Estimated by a model fitted to DFT

Ta2Ni (110) on top of TbAs (100) by ML-r2SCAN+rVV10 -> work of separation (WoS) 2.91 J/m2
Nb2B3 (010) on top of YSi (111) by ML-r2SCAN+rVV10 -> work of separation (WoS) 3.11 J/m2
Se (10-10) on top of monoclinic BiVO4 (11-1) by ML-r2SCAN+rVV10 -> work of separation (WoS) 0.32 J/m2
I4/mcm Hf2Si(211) on Fd-3m PrMg2(111) by ML-r2SCAN+rVV10 -> work of separation (WoS) 2.34 J/m2